ML-DFT (r2SCAN) predicts that PbLaCdO4 in I4mm (remark: without LO-TO splitting) has a maximum zone-center phonon frequency (no LO-TO splitting) of 509 1/cm.
ML-DFT (r2SCAN) predicts that Hf4MoIr3 in Im-3m has an estimated band gap of 0.00 eV.
ML-DFT (r2SCAN) gives Pt$_3$Ta on a-Al$_2$O$_3$ (remark: a learned potential made the glass; this method failed a lab check) a metal gate effective work function of 4.83 eV.
ML-DFT (r2SCAN) predicts that HfTl on a-Al$_2$O$_3$, interfacial oxygen 4.5 nm⁻² (remark: a learned potential made the glass) has a work of separation with slabs frozen at the interface geometry of 2.62 J m-2.
ML-DFT (r2SCAN) gives Sr4Cu3In in Pmm2 a plasma frequency of 3.30 eV.
ML-DFT (r2SCAN) gives PtZr on amorphous SiO2 (remark: a learned potential made the glass) a work of separation with slabs frozen at the interface geometry of 1.99 J m-2.
ML-r2SCAN with HSE06 band edges predicts that a substitutional Cl impurity at the O site in O$_4$WZn$_2$ in C2/c (at the allowed chemical potentials that minimize its formation energy) (remark: further charges may be stable) has an E$_{form}$ (E$_F$ at midgap) of 1.61 eV.
ML-DFT (r2SCAN) predicts that Al and Ni on each other's sites in Sc8Al3Ni3Ge3 in Pnma (charge: 0) has an E$_f$ (close antisite pair) of 1.08 eV.
ML-r2SCAN+rVV10 gives 1L arsenene/Au (110) an unrelaxed interfacial cleavage energy of 1.00 J m-2.
ML-r2SCAN+rVV10 with HSE06 band edges predicts that RhTe (10$\bar{1}$1) [P6$_3$/mmc] on top of CaF$_2$ (111) [Fm$\bar{3}$m], fit 3 (remark: this method failed a lab check) has a Φ$_{Bn}$ of 4.20 eV.
ML-r2SCAN+rVV10 with HSE06 band edges predicts that S vacancy in SnS2 in P-3m1 (remark: further charges may be stable) has a trap level E$_t$ − E$_v$ (+/0) of 1.32 eV.
ML-hybrid DFT (HSE06) predicts that S on In's site in CuInS2 in I-42d (remark: further charges may be stable) has a trap level E$_t$ − E$_v$ (+/0) of 0.20 eV.
ML-DFT (r2SCAN) predicts that a GaMn$_2$NiSc$_4$(10$\bar{1}$1) slab in R$\bar{3}$m has a vacuum work function of 3.26 eV.
ML-r2SCAN+rVV10 with HSE06 band edges predicts that P6/mmm BaAg5(0001) on Pnma SrHfO3(001) (remark: this method failed a lab check) has a Φ$_{Bn}$ of 1.82 eV.
ML-hybrid DFT (HSE06) gives a CdN$_5$O$_2$P$_3$Pb(001) slab in P2$_1$/c (from the bulk band edges) an ionization potential (IP) of 6.31 eV.
ML-r2SCAN+rVV10 predicts that Rh(111) on Al2O3(01−12) (corundum structure) (remark: this method failed a lab check) has a work of separation of 1.54 J m-2.
ML-HSE06 + SOC predicts that the interface of GaAsP (P content 37.5%) with AlAsP (P content 6.25%), pseudomorphic on In$_{0.0625}$Al$_{0.9375}$P(001) (remark: this method failed a lab check) has a conduction band step from the first layer to the second layer of -0.52 eV.
ML-r2SCAN+rVV10 predicts that Nb$_{0.53}$Zr$_{0.26}$P$_{0.21}$O$_{2.37}$ glass (remark: a learned potential made the glass) has a Young's modulus of 72 GPa.
ML-hybrid DFT (HSE06) gives In11VSn12O48 in Cmmm an estimated band gap of 2.25 eV.
ML-DFT (r2SCAN) gives an ordered In$_{0.25}$Ga$_{0.75}$P(110) slab in Pmn2$_1$ an ionization potential (IP) of 5.50 eV.
ML-hybrid DFT (HSE06) gives HfK$_8$Li$_2$S$_{18}$U$_6$ in Pnma an estimated band gap of 1.70 eV.
ML-DFT (r2SCAN) predicts that a neutral missing O atom in CuMo$_2$O$_{14}$Te$_2$Y$_2$ in P$\bar{1}$ (O-rich limit) has an E$_f$ of 2.89 eV.
ML-DFT (r2SCAN) gives CoGd$_3$O$_6$ in P$\bar{1}$ (remark: without LO-TO splitting) a maximum zone-center phonon frequency (no LO-TO splitting) of 644 1/cm.
ML-r2SCAN+rVV10 with HSE06 band edges gives KCl (100) [Fm$\bar{3}$m]/BaS$_3$ (101) [P$\bar{4}$2$_1$m], fit 2 a valence band step from the substrate to the film of -2.50 eV.
ML-hybrid DFT (HSE06) predicts that Ge$_3$O$_8$Ru in Immm has a conduction-band effective mass of 2.35 m_e.
ML-DD-RSH-CAM predicts that a substitutional Ti impurity at the S site in AsNaS$_2$Sc$_2$ in R$\bar{3}$m (remark: further charges may be stable) has a trap level E$_t$ − E$_v$ (+/0) of 0.81 eV.
ML-r2SCAN+rVV10 predicts that Mo$_3$B$_2$ (100) [P4/mbm] with a ZrN (100) [Fm$\bar{3}$m] overlayer (remark: this method failed a lab check) has a work of separation of 3.55 J m-2.
ML-r2SCAN+rVV10 predicts that AuCuMn$_2$S$_2$Se$_2$ in C2 has an estimated band gap of 0.00 eV.
ML-r2SCAN+rVV10 gives amorphous Si9W12As6Se73 (remark: a learned potential made the glass) a density of 4.52 g/cm^3.
ML-DD-RSH-CAM gives In on the Te site in AsIn$_3$Te$_6$ in P$\bar{1}$ (remark: further charges may be stable) a trap level E$_t$ − E$_v$ (+/0) of 0.74 eV.
ML-DFT (r2SCAN) predicts that CrMnNdTe$_6$ in Imm2 has a ΔE$_f$ of -0.71 eV/atom.
ML-DFT (r2SCAN) predicts that Si$_{0.57}$La$_{0.33}$Ta$_{0.1}$O$_{1.885}$ glass (remark: a learned potential made the glass) has an estimated band gap including tail states of 4.35 eV.